Ca3CdZnAs2S2 (space group R3m), (11-20) surface
functional: ML-r2SCAN+rVV10
E_vac − E_VBM: 4.05 eV

Al6Mg3O4Se8 (space group C2/m, No. 12), (100) surface
functional: ML-PBEsol
E_vac − E_VBM: 5.76 eV

FeO4P (space group Pnma, No. 62), (101) surface
functional: ML-r2SCAN
E_vac − E_VBM: 7.66 eV

GaBr3 (space group Pm-3m), (111) surface
functional: ML-r2SCAN
E_vac − E_VBM: 7.29 eV

Cd3Ga6Hg12Se16 (space group Pc, No. 7), (100) surface
functional: ML-r2SCAN+rVV10
E_vac − E_VBM: 5.26 eV

CdCs2GeTe4 (space group Fddd, No. 70), (001) surface
functional: ML-r2SCAN+rVV10
E_vac − E_VBM: 4.48 eV

NaRhSe2 (space group P-3m1, No. 164), (20-21) surface
functional: ML-r2SCAN
E_vac − E_VBM: 4.42 eV

AgNdSe2 (space group R-3m), (10-11) surface
functional: ML-r2SCAN+rVV10
remark: 4f levels left out
E_vac − E_VBM: 5.42 eV

CoFeMg3S5 (space group P1, No. 1), (100) surface
functional: ML-r2SCAN
E_vac − E_VBM: 5.01 eV

AsBrHgTe (space group R3m, No. 160), (11-20) surface
functional: ML-r2SCAN+rVV10
E_vac − E_VBM: 5.37 eV

CaPI (space group P21/m), (001) surface
functional: ML-r2SCAN
E_vac − E_VBM: 5.07 eV

ClFYb (space group P4/nmm, No. 129), (110) surface
functional: ML-r2SCAN+rVV10
E_vac − E_VBM: 2.35 eV